Estimates for ideal, clean interfaces

[ML-r²SCAN+rVV10] Mg2SiO4(100) grown on AgCu2PS4(110): work of separation W_sep = 0.5 J m⁻²
[ML-r²SCAN+rVV10] Ni3N(11-21) grown on TiSe2(0001): work of separation W_sep = 1.3 J m⁻²
[ML-r²SCAN+rVV10] Nb2AlC(0001) grown on CaTa4O11(11-20) (remark: this method failed a lab check: work of separation): work of separation W_sep = 2.4 J m⁻²
[ML-r²SCAN+rVV10] Ba(110) on top of scheelite-type HfGeO4(112) (remark: this method failed a lab check: a work of adhesion's change between two substrates): work of separation W_sep = 2.4 J m⁻²
[ML-r²SCAN+rVV10] t-HfO2(101) grown on Ac2O3(0001): work of separation W_sep = 1.7 J m⁻²
[ML-r²SCAN+rVV10] PdSi(101) grown on Ag2BaSnS4(100) (remark: this method failed a lab check: work of separation): work of separation W_sep = 1.2 J m⁻²
[ML-r²SCAN+rVV10] Co2Al9(011) grown on NbSe2(0001): work of separation W_sep = 1.5 J m⁻²
[ML-r²SCAN+rVV10] Ta(100) grown on Nb3Ge(100): work of separation W_sep = 4.5 J m⁻²
[ML-r²SCAN+rVV10] Co2B(101) grown on SrMg2Sb2(0001) (remark: this method failed a lab check: work of separation): work of separation W_sep = 1.6 J m⁻²
[ML-r²SCAN+rVV10] InP(110) grown on Pb2ZrTiO6(100) [perovskite (110)]: work of separation W_sep = 1 J m⁻²
[ML-r²SCAN+rVV10] BaAl2O4(0001) grown on SrSe(100): work of separation W_sep = 1.3 J m⁻²
[ML-r²SCAN+rVV10] TlBr(100) grown on BaTe(100): work of separation W_sep = 0.3 J m⁻²
[ML-r²SCAN+rVV10] Pt3Sn(111) on top of C49-type ZrSi2(001) (remark: this method has passed no lab check, and failed one on pairs that react): work of separation W_sep = 3.3 J m⁻²
[ML-r²SCAN+rVV10] SiTe2(01-11) grown on ZrGe2(001): work of separation W_sep = 1.3 J m⁻²
[ML-r²SCAN+rVV10] Ti3InN(111) grown on B13C2(01-12): work of separation W_sep = 4.9 J m⁻²
[ML-r²SCAN+rVV10] Fm-3m Co(111) on Fm-3m Pd(111): work of separation W_sep = 3.9 J m⁻²